Values estimated by a neural network for possibly hypothetical materials (not calculations):

orthorhombic B₂CoOs (Pnma, No. 62) by ML-r2SCAN -> modulus of elasticity in tension 364 GPa